ML-HSE06 hybrid DFT predicts that Gd2AlSbO7 in Imma, orthorhombic has an estimated VBM–CBM gap of 4.64 eV.
ML-HSE06 hybrid DFT predicts that the Eu2Zn3(HPO4)2(PO4)2 (10-1) surface in P2_1/c, monoclinic (from the bulk band edges) has a valence band maximum below the vacuum level of 6.31 eV.
ML-r2SCAN+rVV10 predicts that a v_Te^{×} center in Ra2Ac2Bi2Te3O5 in P-1, triclinic (tellurium chemical potential at its upper limit) has an energy of formation of 2.18 eV.
an ML model of the study of a defect (r2SCAN+rVV10, against HSE06's band edges) gives a S_i center in ZrAuIn in F-43m, cubic (remark: further charges may be stable) a defect formation enthalpy at mid-gap E_F under the growth conditions most favourable to the defect of 3.08 eV.
ML-r2SCAN+rVV10 gives SrGa4Se4S4 in P-1, triclinic an electron effective mass m* of 0.60 m_0.
ML-r2SCAN+rVV10 with HSE06 band edges gives the Nb(110)/MgWO4(010) interface an electron injection barrier of 0.51 eV.
ML-r2SCAN+rVV10 with HSE06 band edges gives a γ′-Cu3Al(100) contact to cubic BP(110) (remark: this method failed a lab check) an electron injection barrier of 1.23 eV.
ML-r2SCAN meta-GGA gives Be4SO7 in P6_3mc, hexagonal a bulk modulus B_0 of 207 GPa.
ML-HSE06 with spin–orbit coupling gives In0.5Al0.5As0.0625P0.9375/Si0.375Ge0.625 on GaAs(001) (remark: this method failed a lab check) a conduction band offset ΔE_c (positive if lower in In0.5Al0.5As0.0625P0.9375) of -0.21 eV.
ML-r2SCAN with HSE06 band edges gives a Zn_Ca center in orthorhombic KCaF3 in Pnma, orthorhombic (at the defect's most favorable μ limit) (remark: further charges may be stable) a midgap formation energy of 0.15 eV.
ML-r2SCAN+rVV10 predicts that melt-quenched amorphous Si0.67B0.33OxNy (N/(N+O) = 0.23) (remark: a learned potential made the glass) has a density of 2.23 g/cm^3.
ML-r2SCAN meta-GGA gives the C4H6N4O4 (001) surface in P-1, triclinic a valence band maximum below the vacuum level of 6.40 eV.
ML-HSE06 hybrid DFT predicts that K3NaPb2O6 in C2/m, monoclinic has an estimated VBM–CBM gap of 2.66 eV.
ML-r2SCAN meta-GGA gives the GaCo2 (10-10) surface in P6_3/mmc, hexagonal a work function Φ of 4.60 eV.
ML-DFT-LDA gives CsSc2Hf5N8 in R-3m, rhombohedral a bulk modulus B_0 of 202 GPa.
ML-r2SCAN+rVV10 gives the interchange of one Ca atom and one S atom in Ca10As2S7 in C2/m, monoclinic (charge: 0) an E_f (close antisite pair) of 6.89 eV.
ML-r2SCAN+rVV10 predicts that amorphous Zr62Ga29B9 oxynitride with 17% N (remark: a learned potential made the glass) has an E of 130 GPa.
ML-RPBE gives the (101) surface of YNiSb2 in P4/nmm a RPBE-calculated oxygen adsorption energy ΔE_O* of -1.03 eV.
ML-r2SCAN+rVV10 with HSE06 band edges predicts that Pm-3m ScF3(110) on P3121 Se(10-10) has a valence band offset ΔE_v (positive if lower in Se) of -5.89 eV.
an ML model of the study of adsorption in HSE06+D4 (starting from r2SCAN's structures) gives the (0001) surface of SrAl2Ge2 in P-3m1 a NH3 adsorption energy (HSE06+D4) of -1.03 eV.
ML-r2SCAN meta-GGA predicts that the CrPb2O6 (110) surface in P4_2/mnm, tetragonal has a work function Φ of 6.28 eV.
ML-r2SCAN+rVV10 gives the Ti2CN4 (01-1) surface in P-1, triclinic a surface energy per unit area of 0.94 J/m².
ML-r2SCAN with HSE06 band edges gives a v_O center in MoO3 in P-1, triclinic (at the defect's most favorable μ limit) (remark: further charges may be stable) a midgap formation energy of -0.76 eV.
ML-r2SCAN+rVV10 predicts that melt-quenched amorphous Lu0.64Mg0.36O1.32 (remark: a learned potential made the glass) has a per-atom formation energy of -3.43 eV atom⁻¹.